These calculated values have been blurred a little, so none is exact

[approximate HSE06] o-hafnium(IV) oxide in No. 29, H(i)–Sc(Hf) center: binding energy (positive if they attract) (Sc_Hf(-1) + H_i(-1) → Sc_Hf–H_i(-2)) = -0.17 eV